Estimated by a model fitted to DFT

2H-S2W, barium replacing tungsten adjacent to vanadium at an interstitial site
functional: ML-estimated HSE06
E_bind (energy cost of separating the pair) for (Ba(W)–vanadium(i))^+1 from Ba(W)^-1 + vanadium(i)^+2: 1.52 eV

InGaZnO4 in P2/m, rhenium at a gallium site next to zirconium on the zinc site, an ordered alloy
functional: ML-HSE06
binding energy (positive if they attract) (Re_Ga(+2) + Zr_Zn(+2) → Re_Ga–Zr_Zn(+4)): -1.03 eV

α-Al2O3, C on the Al sublattice as a nearest neighbour of a single B atom replacing Al
functional: ML-estimated HSE06
remark: shallow levels aren't counted
energy of the -3/-4 transition below the conduction band bottom: 1.46 eV

bixbyite In2O3, C_i^+4
functional: ML-predicted HSE06
energy barrier for diffusion (excluding formation): 1.75 eV

rhombohedral LaAlO3 in R-3c, Ga on La's site next to Sb on La's site
functional: estimated HSE06
binding energy (Fermi level at the valence band's top): 0.06 eV

monoclinic HfO2 in P21/c, P replacing a Hf atom beside Mn in place of one Hf atom
functional: surrogate HSE06
equilibrium binding energy at mid-gap: 0.92 eV

Y3Al5O12 in Ia-3d, C in interstitial configuration in the -2 charge state, garnet
functional: surrogate r2SCAN
migration barrier: 1.33 eV

wurtzite AlN, Ta_Al substitution beside an Ag_Al substitution
functional: surrogate HSE06
fixed-charge binding energy for Ag_Al(-2) + Ta_Al(+1) → Ag_Al–Ta_Al(-1): 1.31 eV

argutite (GeO2), Y on the Ge site beside Si in place of one Ge atom
functional: estimated HSE06
binding energy (positive if they attract) (Si_Ge(0) + Y_Ge(-1) → Si_Ge–Y_Ge(-1)): 0.12 eV

Si2N2O in Cmc21, vacancy-assisted C on N sites (with V_N) [0], orthorhombic
functional: ML-predicted HSE06
migration barrier: 4.6 eV

hexagonal La2O3, O vacancy paired with a C atom at an interstitial site
functional: estimated HSE06
binding energy at E_F = the conduction band's bottom: 0.39 eV

bulk 2H-MoS2, complex of a lithium atom occupying a molybdenum site and sodium at a molybdenum site
functional: ML-predicted HSE06
remark: shallow levels aren't counted
ε(-1/-2) − E_V: 0.58 eV

zinc-blende GaP, Ti at a Ga site paired with Zn replacing a Ga atom
functional: ML-estimated HSE06
remark: shallow levels aren't counted
0/-1 level, VBM-referenced: 1.35 eV

wurtzite GaN, F interstitial carrying total charge +1
functional: ML-predicted HSE06
migration enthalpy: 2.31 eV

diamond cubic elemental silicon in Fd$\bar{3}$m, #227, substitutional Sb next to a vanadium interstitial defect
functional: ML-DFT-HSE06
association energy for Sb$_{Si}^{•}$ + vanadium$_{i}^{×}$ + e⁻ ⇌ (Sb$_{Si}$-vanadium$_{i}$)$^{×}$ (positive if bound): 0.34 eV

Ir in Fm-3m, I on Ir moving with a neighbouring V_Ir, fcc
functional: surrogate r2SCAN
migration enthalpy: 2.31 eV

bixbyite Sc2O3, complex of an interstitial Fe atom and one F atom in place of a host O atom at nearest-neighbour separation
functional: ML-estimated HSE06
remark: shallow levels aren't counted
location of ε(+3/+2) above the valence band edge: 2.19 eV

germanium, Zn atom occupying a Ge site beside Zn replacing a Ge atom
functional: surrogate HSE06
remark: shallow levels aren't counted
-3/-4 transition level relative to the CBM (downward): 0.05 eV

ZnTe, Cr interstitial in the 0 charge state, zinc-blende
functional: surrogate r2SCAN
migration enthalpy: 0.44 eV

diamond, substitutional Pt on the C sublattice paired with S on the C site
functional: estimated HSE06
binding energy associated with Pt_C(0) + S_C(+1) → Pt_C–S_C(+1): 2.93 eV

cassiterite (SnO2), Mn interstitial adjacent to a single F atom replacing O
functional: surrogate HSE06
remark: shallow levels aren't counted
+2/+1 level relative to the VBM: 2.24 eV

monoclinic ZrO2 in P21/c, single Cl interstitial paired with a single N atom replacing O at nearest-neighbour distance
functional: ML-HSE06
remark: shallow levels aren't counted
depth of the +6/+5 level below the CBM: 4.4 eV

cuprite Cu2O, 1NN complex of the Li_i defect with the Hf_Cu substitutional defect
functional: ML-estimated HSE06
pair binding energy (Hf_Cu(0) + Li_i(0) → Hf_Cu–Li_i(0)): 0.69 eV

rutile TiO2 in P42/mnm, interstitial Cr atom directly beside K occupying one Ti site
functional: surrogate HSE06
remark: shallow levels aren't counted
thermodynamic +2/0 level above the valence band: 1 eV